## Ti10Zn2PbSb16 (P3m1)
ML-r2SCAN results
predicted band-gap energy: 0.00 eV

## Al$_{2}$YB$_{28}$ (P1)
ML-PBEsol results
predicted band-gap energy: 0.00 eV

## CuCd$_{2}$GeZr$_{4}$ (I-42m)
ML-r2SCAN+rVV10 results
predicted band-gap energy: 0.00 eV

## Sn10H15ClN4O2Ho (Pm)
ML-r2SCAN+rVV10 results
remark: 4f levels left out
predicted band-gap energy: 0.47 eV

## C12H14N2O (P21)
ML-r2SCAN+rVV10 results
predicted band-gap energy: 3.55 eV

## Na$_{4}$LaAs$_{3}$ (P4/mmm)
ML-r2SCAN results
predicted band-gap energy: 0.19 eV

## W$_{6}$Ru$_{2}$Ga$_{4}$Cr$_{3}$Sc$_{3}$ (Ima2)
ML-PBEsol results
predicted band-gap energy: 0.00 eV

## AsUP$_{2}$O$_{8}$ (P-1)
ML-r2SCAN+U results
predicted band-gap energy: 2.23 eV